Surrogate-model predictions

formula, theory, remark, result
NiSi2(111) on hexagonal GaN(0001)B, ML-r2SCAN+rVV10, this method failed a lab check: work of separation, interface separation energy 2.76 J/m^2
TbMg(100) on Cu2ZnSnSe4(100), ML-r2SCAN+rVV10, this method failed a lab check: work of separation, interface separation energy 3.17 J/m^2
Pd(100) on Al5C3N(0001), ML-r2SCAN+rVV10, this method failed a lab check: work of separation, interface separation energy 2.7 J/m^2
Mo2N(001) on Sb2Te3(0001), ML-r2SCAN+rVV10, this method failed a lab check: work of separation, interface separation energy 1.64 J/m^2
R-3m RbLuSe2(10-14) on P-3m1 CaCd2Sb2(0001), ML-r2SCAN+rVV10, -, interface separation energy 0.59 J/m^2
Pm-3m SrHg(111) on Fddd RuAl2(001), ML-r2SCAN+rVV10, this method failed a lab check: work of separation, interface separation energy 1.93 J/m^2
Fm-3m YN(100) on Pn-3m SiC2N4(100), ML-r2SCAN+rVV10, -, interface separation energy 1.11 J/m^2
Rh(111) deposited on ZrSi(210) (FeB structure), ML-r2SCAN+rVV10, "this method has passed no lab check, and failed one on pairs that react", work of interfacial separation per unit area 4.38 J/m^2
NbAs(103) on MoP(0001), ML-r2SCAN+rVV10, -, interface separation energy 3.85 J/m^2
YMg(110) on ScSi(010), ML-r2SCAN+rVV10, -, interface separation energy 1.79 J/m^2
GeS(100) on CaTiSiO5(100), ML-r2SCAN+rVV10, -, interface separation energy 0.47 J/m^2
Ni(001) deposited on AlF3(01−12) (rhombohedral trifluoride structure), ML-r2SCAN+rVV10, this method failed a lab check: a work of adhesion's change between two substrates, work of interfacial separation per unit area 0.49 J/m^2